A fitted model's guesses for materials that may not exist (not first-principles results):

ML-r2SCAN with HSE06 band edges predicts that LaPd3 on GaN(000-1) (remark: this method failed a lab check) has a barrier height Φ_Bn of 1.7 eV. ML-r2SCAN+rVV10 gives the triclinic Sn2SeS3 (110) surface (P-1, #2) an ionization potential (IP) of 6.4 eV. ML-HSE06 with spin-orbit coupling where it matters, averaged at 300 K, over all directions predicts that monoclinic SrBeGa4Te4S4 (P2_1/c, #14) has an average effective mass of holes with the HSE06 hybrid functional of 0.9 mₑ. ML-r2SCAN+rVV10 with HSE06 band edges predicts that a cubic HfO2 (111)/cubic In2O3 (100) heterostructure has a band offset VBM(HfO2) − VBM(In2O3) of -0.2 eV.